La6SnTe5 (space group P3_1) was studied in ML-r²SCAN, where its electrical resistivity at 300 K equals 35.8 μΩ·cm. amorphous Si0.51Ca0.35Al0.14O0.81N0.52 was studied in ML-r2SCAN+rVV10 (remark: a learned potential made the glass), where its formation energy per atom (E_form) equals -2.43 eV atom⁻¹. Within ML-r²SCAN, a film of Sc3Zr on amorphous Al2O3 (remark: a learned potential made the glass; this method failed a lab check) is found to have an effective workfunction Φ_eff of 3.47 eV. Within ML-r²SCAN, Ra8Hf7TiO24 (space group Pm-3m) is found to have a high-frequency dielectric constant ε_∞ (r2SCAN) of 4.65. Ag2AlAsS4 (space group P1) was studied in ML-HSE, where its estimated E_g equals 2.28 eV. Barium at the potassium position (Ba(K)) in cubic cesium potassium antimonide (optimal growth conditions for forming the defect) was studied in ML-r2SCAN+rVV10 with HSE06 band edges (remark: further charges may be stable), where its defect formation energy E^f for a mid-gap Fermi level equals 0.17 eV. Within ML-DFT-LDA, Ti2TaC2 (space group C2/c) is found to have a bulk elastic modulus of 226 GPa. Within ML-r²SCAN, the (01-11) face of BaSrSiO4 (space group P3) is found to have a surface energy per unit area of 0.87 J m-2.